Compound  Space group  System  Theory  Remark  Result
MnAlZn2Pt2  R3m  (10-14) surface  ML-r²SCAN  -  surface energy per unit area 1.4 J/m2
Ca$_{2}$N/Ge(110)  -  -  ML-r²SCAN with HSE06 band edges  this method failed a lab check  n-type barrier height 0.6 eV
AuO(OH)  P-1  -  ML-r²SCAN  -  hole effective mass m$_{h}$* 1.6 m_e
InZr$_{4}$S$_{8}$  F$\bar{4}$3m  -  ML-r²SCAN  -  predicted bandgap 0.0 eV